Estimated by a model fitted to DFT

boron suboxide (01-12) (R-3m) with an Y3TaO7(010) (C2221) overlayer by ML-predicted r²SCAN+rVV10 -> work of separation 1.4 J m⁻²
Fd-3m ZrMo2(100) on Pmmn CuTe(001) by ML-predicted r²SCAN+rVV10 -> work of separation 2.6 J m⁻²
osmium(0001) on top of shcherbinaite-type vanadium pentoxide (001) by ML-predicted r²SCAN+rVV10 (remark: this method failed a lab check: a work of adhesion's change between two substrates) -> work of separation 1.1 J m⁻²
Pnma PtGe(001) on Pnma PtSi(100) by ML-predicted r²SCAN+rVV10 -> work of separation 3.3 J m⁻²
ruthenium aluminide (110) (Pm-3m) with a dihafnium sulfide (0001) (P63/mmc) overlayer by ML-predicted r²SCAN+rVV10 -> work of separation 4.8 J m⁻²
dizirconium silicide (211) (I4/mcm) with a HoRh(110) (Pm-3m) overlayer by ML-predicted r²SCAN+rVV10 -> work of separation 3 J m⁻²
Pb(111) on Ni2B(101) (CuAl2 structure) by ML-predicted r²SCAN+rVV10 (remark: this method has passed no lab check, and failed one on pairs that react) -> work of separation 2.4 J m⁻²
sodium bismuthate (0001) (R-3) with a cobalt chromite (111) (Fd-3m) overlayer by ML-predicted r²SCAN+rVV10 -> work of separation 0.4 J m⁻²
yttrium disilicide (10-11) (P6/mmm) with a chrome carbide (001) (Pnma) overlayer by ML-predicted r²SCAN+rVV10 -> work of separation 3.4 J m⁻²
niobium monoxide (100) (Pm-3m) with an indium(101) (I4/mmm) overlayer by ML-predicted r²SCAN+rVV10 -> work of separation 2.4 J m⁻²
aluminum(111) on top of wurtzite-type zinc oxide (11−20) by ML-predicted r²SCAN+rVV10 (remark: this method failed a lab check: a work of adhesion's change between two substrates) -> work of separation 1.7 J m⁻²
La4Ti3O12(0001) (R-3) with a sodium chloride (100) (Fm-3m) overlayer by ML-predicted r²SCAN+rVV10 -> work of separation 0.5 J m⁻²
barium orthovanadate (0001) (R-3m) with a ruthenium(0001) (P63/mmc) overlayer by ML-predicted r²SCAN+rVV10 (remark: this method failed a lab check: work of separation) -> work of separation 0.5 J m⁻²
strontium pyroborate (001) (P21/c) with a lanthanum yttrium oxide (001) (Pnma) overlayer by ML-predicted r²SCAN+rVV10 -> work of separation 1.1 J m⁻²
TmAu(111) (Pm-3m) with a ruthenium aluminide (110) (Pm-3m) overlayer by ML-predicted r²SCAN+rVV10 -> work of separation 3.1 J m⁻²
praseodymium bromide (10-10) (P63/m) with a ZrRu(110) (Pm-3m) overlayer by ML-predicted r²SCAN+rVV10 (remark: this method failed a lab check: work of separation) -> work of separation 0.8 J m⁻²